These calculated values have been blurred a little, so none is exact

m-HfO2, one Ba atom in place of a host Hf atom paired with Ca occupying one Hf site at nearest-neighbour distance by approximate HSE06 (remark: the host may rearrange around Ba_Hf–Ca_Hf(+1); a lower state of Ba_Hf–Ca_Hf(+1) may be missing; the host may rearrange around Ba_Hf(+1); a lower state of Ba_Hf(+1) may be missing; the host may rearrange around Ca_Hf(0)) -> binding energy (positive if they attract) (Ba_Hf(+1) + Ca_Hf(0) → Ba_Hf–Ca_Hf(+1)) 1.42 eV